Machine-learning estimates, not calculations

{"formula": "monoclinic Pt6Si5(001)/rhombohedral Y2C(0001)", "xc": "surrogate r2SCAN+rVV10", "work of interfacial separation [J m-2]": 3.97}
{"formula": "Fm-3m BaTe(100) on P-3m1 MgI2(0001)", "xc": "surrogate r2SCAN+rVV10", "work of interfacial separation [J m-2]": 0.21}
{"formula": "cubic BaNbO3(100)/cubic PtSn2(111)", "xc": "surrogate r2SCAN+rVV10", "work of interfacial separation [J m-2]": 1.29}
{"formula": "P42/nmc Nb4O5(101) on Pmmn TaNi3(010)", "xc": "surrogate r2SCAN+rVV10", "work of interfacial separation [J m-2]": 3.28}
{"formula": "Fdd2 Ba3P4(010) on R-3m RbLaO2(0001)", "xc": "surrogate r2SCAN+rVV10", "work of interfacial separation [J m-2]": 0.25}
{"formula": "cubic CoGa(110)/fluorite ThO2(111)", "xc": "surrogate r2SCAN+rVV10", "remark": "this method failed a lab check: work of separation", "work of interfacial separation [J m-2]": 0.81}
{"formula": "P42/mnm TaO2(100) on P3121 AlAsO4(01-12)", "xc": "surrogate r2SCAN+rVV10", "remark": "this method failed a lab check: work of separation", "work of interfacial separation [J m-2]": 1.84}
{"formula": "orthorhombic Ag2SO4(011)/orthorhombic SrZrO3(001)", "xc": "surrogate r2SCAN+rVV10", "work of interfacial separation [J m-2]": 1.41}
{"formula": "cubic Ca(111)/tetragonal TiAl(101)", "xc": "surrogate r2SCAN+rVV10", "work of interfacial separation [J m-2]": 1.96}
{"formula": "trigonal Ag2F(10-10)/orthorhombic AuSn4(110)", "xc": "surrogate r2SCAN+rVV10", "work of interfacial separation [J m-2]": 1.35}
{"formula": "P42/mnm GeO2(100) on P-4m2 Si3Ge(210) [diamond structure (310)]", "xc": "surrogate r2SCAN+rVV10", "work of interfacial separation [J m-2]": 1.14}
{"formula": "Cmcm CaTi2O4(010) on Pm-3m SrMg(100)", "xc": "surrogate r2SCAN+rVV10", "work of interfacial separation [J m-2]": 1.8}
{"formula": "monoclinic BiSe2(10-1)/orthorhombic CaCl2(100)", "xc": "surrogate r2SCAN+rVV10", "work of interfacial separation [J m-2]": 0.44}
{"formula": "I4/mmm Pt2Si(101) on C2/m Hf2Te(001)", "xc": "surrogate r2SCAN+rVV10", "work of interfacial separation [J m-2]": 1.99}
{"formula": "orthorhombic CaSO4(100)/orthorhombic KAuO2(001)", "xc": "surrogate r2SCAN+rVV10", "work of interfacial separation [J m-2]": 0.36}
{"formula": "hexagonal VB2(10-11)/hexagonal Ru(10-11)", "xc": "surrogate r2SCAN+rVV10", "work of interfacial separation [J m-2]": 4.56}